the RuO₂(110)–single-layer SnS interface was studied in ML-r²SCAN+rVV10, where its unrelaxed work of separation equals 1.90 J/m².